Surrogate-model predictions

| compound | case | method | pair binding energy (C_B(+1) + H_i(0) → C_B–H_i(+1)) [eV] |
|---|---|---|---|
| zinc-blende BAs | substitutional carbon on the boron sublattice paired with a hydrogen atom at an interstitial site | estimated HSE06 | 0.74 |